Estimates from a network trained on simulations for possibly hypothetical materials:

Crystal & Symmetry & Functional & Efficiency of an ideal solar cell 0.5 μm thick by direct absorption [%] \\
\hline
C$_{12}$H$_{16}$Br$_2$N$_4$O$_5$ & R-3m & ML-r²SCAN+rVV10 shifted to the HSE06 gap & 0 \\
Rb3Zn2Cl2F5 & P2/m & ML-r²SCAN+U shifted to the HSE06 gap & 0 \\
C12H14BrN5O4 & P-1 & ML-r²SCAN+rVV10 shifted to the HSE06 gap & 1 \\
SbO(SO4) & P-1 & ML-r²SCAN shifted to the HSE06 gap & 7 \\